Estimates from a network trained on simulations for materials that may not exist (not calculations)

With ML-HSE06 + spin-orbit coupling, we obtain for the Al₀.₆₈₇₅Ga₀.₃₁₂₅As₀.₆₈₇₅P₀.₃₁₂₅–ZnS₁₋ₓTeₓ (x = 0.5625) heterointerface grown on ZnSe(001) (remark: this method failed a lab check) an electron barrier from the first layer into the second of 0.23 eV.